ML-r2SCAN+rVV10 with HSE06 band edges gives a NbN(100) contact to ML MoS2 (remark: this method failed a lab check) a Schottky barrier to the conduction band of 0.26 eV.
ML-r2SCAN+rVV10 gives glassy (In2O3)0.291(ZnO)0.514(GeO2)0.135(Ga2O3)0.061 (remark: a learned potential made the glass) a mass density ρm of 6.08 g/cc.
ML-r2SCAN predicts that In3CuLu2 [P3m1] has a bulk modulus of 75 GPa.
ML-r2SCAN+rVV10 gives SiC5Br6 [F222] a predicted band gap of 2.99 eV.
ML-r2SCAN+rVV10 gives a (010) slab of ZrO2 (zirconia) [Pnma] an E_surf of 1.56 J/m2.
ML-r2SCAN with HSE06 band edges predicts that antisite Cd on the Gd sublattice (Cd_Gd) in CdGdFrTe3 [Cmcm] (remark: further charges may be stable) has a (+/0) level relative to the valence band maximum of 0.31 eV.
ML-r2SCAN predicts that Sc4SbSeBr4 [R-3m] has a plasma frequency of 2.28 eV.
ML-r2SCAN gives SnHf3Y4O14 [P2] a high-frequency dielectric constant of 4.16.
ML-DD-RSH-CAM predicts that Be-site Li (Li_Be) in BeZn3Te4 [P-43m] (remark: further charges may be stable) has a (0/-) level relative to the valence band maximum of 0.09 eV.
an ML model of a learned potential predicts that glassy Ga12As12S76 has a ρ_mass of 2.60 g/cc.
ML-r2SCAN predicts that a (10-1) slab of NbGe5 [P2] has a work function Φ of 4.53 eV.
ML-r2SCAN predicts that glassy W0.5Si0.41Zr0.09O2.075N0.283 (remark: a learned potential made the glass) has an ε(0) of 8.4.
ML-r2SCAN+rVV10 with HSE06 band edges gives a Fm-3m Pb(100) contact to Pmc21 AlInN2(100) [wurtzite (11-20)] (remark: this method failed a lab check) a Schottky barrier to the conduction band of 0.77 eV.
ML-r2SCAN with HSE06 band edges gives a TiNi/BAs(001) Schottky junction (remark: this method failed a lab check) a Schottky barrier to the conduction band of 1.07 eV.
ML-r2SCAN gives Mg3Al2Si6Te3Pt4 [P-3m1] a bulk modulus of 77 GPa.
ML-r2SCAN+rVV10 gives amorphous La56Mo32Nb12 oxide (remark: a learned potential made the glass) a mass density ρm of 5.85 g/cc.
ML-r2SCAN predicts that IrSnCuS4 [Imma] (remark: without LO-TO splitting) has a top zone-centre optical mode of 389 cm⁻¹.
ML-DD-RSH-CAM predicts that interstitial As (As_i) in Ag3Cs3As2 [R-3m] (remark: further charges may be stable) has a (+/0) level relative to the valence band maximum of 0.51 eV.
ML-r2SCAN predicts that a Pb3Sr electrode on a-Al2O3 (remark: a learned potential made the glass) has a work of adhesion Wad for rigid separation of 1.20 J/m2.
ML-r2SCAN+U gives SiHf3O6 [R-3] (remark: without LO-TO splitting) a top zone-centre optical mode of 795 cm⁻¹.
ML-r2SCAN+rVV10 predicts that AuFrS2 [P4/mbm] has an enthalpy of formation of -0.68 eV atom⁻¹.
ML-r2SCAN+U gives VHfO4 [Pca21] (remark: without LO-TO splitting) a top zone-centre optical mode of 810 cm⁻¹.
ML-r2SCAN predicts that a (100) slab of Zn2NiCa3 [Pnma] has an E_surf of 0.66 J/m2.
ML-r2SCAN+rVV10 gives monolayer α-In2Se3 (tetrahedral In down) on Pb(111) a work of adhesion W_adh for rigid separation of 0.33 J/m2.